Approximate values from a learned model for materials that may not exist

Crystal; Space group; Functional; Interband ε2 (1.25 eV)
rhombohedral RuRh4Pd2; R-3m; ML-DFT-r2SCAN; 57.3
BaHfTiAs2Rh2; I4mm; ML-DFT-r2SCAN; 18.1
Ca4Ir7Os; Cmmm; ML-DFT-r2SCAN; 41.8
monoclinic CaMg3Sc; P21/m; ML-DFT-r2SCAN; 29.1
tetragonal Sr2AgAu3Al4; P-4m2; ML-DFT-r2SCAN; 24.5
Ca2Zn; C2/m; ML-DFT-r2SCAN; 15.9
La5Ta5Ir2Pd4W4; P4/nmm; ML-DFT-r2SCAN; 30.7
orthorhombic IrMgGa3; Cmcm; ML-DFT-r2SCAN; 29.7
monoclinic BaHf5N6; C2/m; ML-DFT-r2SCAN; 15.8
tetragonal Mg5RuGa4; P4/mmm; ML-DFT-r2SCAN; 27.6
cubic HfNbFe4; F-43m; ML-DFT-r2SCAN; 34.8
tetragonal La2MgGa2; P4/mbm; ML-DFT-r2SCAN; 26.0
orthorhombic HfTa2N3; Immm; ML-DFT-r2SCAN; 23.3
trigonal Ba2TiZn6Ir3; P-3; ML-DFT-r2SCAN; 25.0
Ta2RhPd2; I4/mmm; ML-DFT-r2SCAN; 26.5
monoclinic Sr5Cu2Zn5; C2/m; ML-DFT-r2SCAN; 19.4